- Bi (space group R-3m, No. 166), dilute Sn solute: ML-r2SCAN+rVV10 solution energy relative to the elemental solute 0.24 eV
- Cr (space group Im-3m, No. 229), dilute Sn solute: ML-r²SCAN solution energy relative to the elemental solute 1.06 eV
- NiLa2S4 (space group Imma, No. 74), (001) surface: ML-r2SCAN+U valence band maximum below the vacuum level 5.75 eV
- Cr4As3Ir2 (space group P-3c1, No. 165): ML-r²SCAN estimated bandgap 0.00 eV
- Al7GaB8O24 (space group Pnma, No. 62), B_{Al}, at the defect's most favorable μ limit: ML-r2SCAN with HSE06 band edges (remark: further charges may be stable) energy of defect formation with the Fermi level at the gap centre 2.44 eV
- P5Si11 (space group P1), P vacancy: ML-HSE06 (remark: further charges may be stable) (+/0) defect level above the top of the valence band 0.36 eV
- glassy scandium magnesium hafnium oxide (Mg/(Sc+Mg+Hf) = 0.25, Hf/(Sc+Mg+Hf) = 0.24): ML-r2SCAN+rVV10 (remark: a learned potential made the glass) elastic modulus 138 GPa
- interface of PbZrO3 with CaSnO3 on a (001) PbSnO3 substrate: an ML model of a dielectric-dependent hybrid + SOC (remark: this method failed a lab check) barrier height for electrons going from PbZrO3 to CaSnO3 -0.42 eV
- BaBrF (space group P4/nmm, No. 129): ML-HSE06 ε_inf 3.02
- Hf3N4 (space group Pnma, No. 62), H_{i}: an ML model of the study of a defect (r2SCAN, against HSE06's band edges) (remark: further charges may be stable) defect formation energy at mid-gap under the most favorable growth conditions 0.85 eV
- glassy ITZO (In:Zn:Sn = 60:29:11): ML-r2SCAN+rVV10 (remark: a learned potential made the glass) elastic modulus 108 GPa
- glassy aluminum strontium silicon oxide (Sr/(Al+Sr+Si) = 0.39, Si/(Al+Sr+Si) = 0.2): ML-r2SCAN with HSE06's shift (remark: a learned potential made the glass; this method failed a lab check) estimated Tauc band gap 5.51 eV
- Ba2GeSe (space group P3m1, No. 156): ML-r²SCAN K_0 31.1 GPa
- melt-quenched amorphous 90.1SiO2–6.6Y2O3–3.3La2O3 (mol%): ML-r²SCAN (remark: a learned potential made the glass) formation energy per atom -3.06 eV per atom
- interface of In0.125Ga0.875As with In0.125Al0.875As0.75P0.25 on a (001) GaAs0.5625P0.4375 substrate: ML-HSE06 + SOC (remark: this method failed a lab check) barrier height for holes going from In0.125Ga0.875As to In0.125Al0.875As0.75P0.25 0.65 eV
- NdMo2O6(IO3) (space group Pbcm): ML-HSE06 (remark: 4f levels left out) estimated bandgap 3.51 eV
- TaTe4I in bilayer form: ML-r2SCAN+rVV10 (remark: this method failed a lab check) work of adhesion 0.289 J/m2
- amorphous La0.7Ta0.3O1.8 on Ge7Sn: ML-r2SCAN with hybrid band edges (remark: a learned potential made the glass; this method failed a lab check) electron barrier height 3.17 eV
- F-43m InSb(100)/Pnma CuSbS2(001): ML-r2SCAN+rVV10 with HSE06 band edges barrier height for holes going from InSb to CuSbS2 1.07 eV
- Tl2SiF6 (space group P-1, No. 2): ML-r2SCAN+rVV10 m_e* 0.80 mₑ
- Ba2InO3F (space group P4/nmm, No. 129), H_{i}, at the defect's most favorable μ limit: ML-r2SCAN with HSE06 band edges (remark: further charges may be stable) energy of defect formation with the Fermi level at the gap centre 0.78 eV
- glassy Si0.074B0.537N0.389:H (5 at.% H, ρ = 2.375 g/cm³): ML-r2SCAN+rVV10 (remark: a learned potential made the glass) formation energy per atom -0.62 eV per atom
- Ti2In5/In2AsP(110): ML-r²SCAN interface energy E_int 0.67 J/m2
- amorphous Y2Zr2O7 on Si: ML-r2SCAN with hybrid band edges (remark: a learned potential made the glass; this method failed a lab check) electron barrier height 1.48 eV